Task: estimate the ML-r²SCAN+rVV10 with HSE06 band edges result for Ir(111) on top of GaN(10−10) (wurtzite type).
Answer: barrier height Φ_Bn 1.67 eV

Task: estimate the ML-r²SCAN+rVV10 result for amorphous Ge8Te82S10 (remark: a learned potential made the glass).
Answer: formation energy per atom 0.08 eV per atom